These calculated values have been blurred a little, so none is exact

| formula | space group | system | functional | remark | result |
|---|---|---|---|---|---|
| monoclinic HfO2 | P21/c | Ta on Hf's site next to interstitial H | approximate HSE06 | - | binding energy for (Ta$_\text{Hf}$-H$_\text{i}$)[2+] from Ta$_\text{Hf}$[1+] + H$_\text{i}$[1+] (energy released on pairing) -0.26 eV |
| 4H-silicon carbide | - | Al at the Si position adjacent to Al at the Si position | approximate HSE06 | - | binding energy for neutral pair from neutral constituents (energy released on pairing) 0.38 eV |
| zincite (zinc oxide) | - | Mg at the Zn position adjacent to a vacancy on the Zn sublattice | approximate HSE06 | - | binding energy for (Mg$_\text{Zn}$-V$_\text{Zn}$)[0] from Mg$_\text{Zn}$[0] + V$_\text{Zn}$[0] (energy released on pairing) -0.34 eV |
| HfZrO4 | Pc | Ga on Hf's site next to La on Zr's site, an ordered alloy | approximate HSE06 | the host may rearrange around Ga_Hf–La_Zr(0) | binding energy for neutral pair from neutral constituents (energy released on pairing) 1.01 eV |
| zincblende indium phosphide | - | O at the P position adjacent to Zn at the In position | approximate HSE06 | - | binding energy for (O$_\text{P}$-Zn$_\text{In}$)[0] from O$_\text{P}$[1+] + Zn$_\text{In}$[1−] (energy released on pairing) 1.03 eV |
| wurtzite AlN | P63mc | Mg on Al's site next to Zr on Al's site | approximate HSE06 | - | binding energy for neutral pair from neutral constituents (energy released on pairing) 4.36 eV |
| β-gallium oxide | C2/m, #12 | Be at the Ga position adjacent to Mg at the Ga position | approximate HSE06 | the host may rearrange around Be_Ga–Mg_Ga(+1) | binding energy for (Be$_\text{Ga}$-Mg$_\text{Ga}$)[1+] from Be$_\text{Ga}$[1+] + Mg$_\text{Ga}$[0] (energy released on pairing) 0.72 eV |